Predictions of a model fitted to DFT for possibly hypothetical materials (not simulated directly):

The (100) surface of RhTiAsO6 (space group Pna21) was studied in ML-r2SCAN, where its ionization potential (IP) equals 6.67 eV.

MnRhPdSn (space group I4̄m2, No. 119) was studied in ML-r2SCAN, where its plasma frequency equals 4.88 eV.

amorphous Hf₀.₅Zr₀.₃₃La₀.₁₃Ta₀.₀₄O₁.₉₆ was studied in ML-r2SCAN+rVV10 (remark: a learned potential made the glass), where its formation energy per atom equals -3.70 eV/atom.

Cu₂HBSe₄ (space group I4̄, No. 82) was studied in ML-r2SCANh, where its optical dielectric constant equals 8.7.